Predictions of a model fitted to DFT for known or invented materials (not calculations).

With ML-HSE06 on a learned potential's paths, we obtain for Ba migration by the vacancy mechanism in Ba2Zr7O16 [R-3] (charge: 2, path: the easiest) a barrier height for migration of 1.23 eV.